| formula | functional | density [g/cm³] |
|---|---|---|
| La₀.₄₃Sc₀.₃₇Si₀.₂O₁.₆ glass | an ML model of a learned potential | 4.83 |
| Si₀.₆₄Ta₀.₂₄Sc₀.₁₂O₂.₀₆ glass | an ML model of a learned potential | 3.54 |
| Al₀.₄₄Y₀.₃₁La₀.₁₉Si₀.₀₆O₁.₅₃ glass | an ML model of a learned potential | 4.41 |
| Si₀.₆₃Sc₀.₁₈Al₀.₁₁Ta₀.₀₈O₁.₉ glass | an ML model of a learned potential | 2.89 |
| amorphous Si76Y16Ti8 oxide | an ML model of a learned potential | 2.68 |
| La₀.₆₂Si₀.₃₈O₁.₆₉ glass | an ML model of a learned potential | 5.06 |
| silicon scandium yttrium oxynitride glass (Sc/(Si+Sc+Y) = 0.42, Y/(Si+Sc+Y) = 0.07, N/(N+O) = 0.25) | an ML model of a learned potential | 3.31 |
| Si₀.₄₈Sc₀.₃₅Al₀.₁₇O₁.₇₄ glass | an ML model of a learned potential | 2.80 |
| lanthanum aluminum titanium oxynitride glass (Al/(La+Al+Ti) = 0.44, Ti/(La+Al+Ti) = 0.11, N/(N+O) = 0.36) | an ML model of a learned potential | 4.85 |
| Si₀.₄₈Y₀.₄₂Ti₀.₁O₁.₇₉ glass | an ML model of a learned potential | 3.69 |
| silicon scandium titanium oxynitride glass (Sc/(Si+Sc+Ti) = 0.27, Ti/(Si+Sc+Ti) = 0.09, N/(N+O) = 0.06) | an ML model of a learned potential | 2.69 |
| Mg₀.₅₃Ga₀.₄₇O₁.₂₃ glass | an ML model of a learned potential | 3.65 |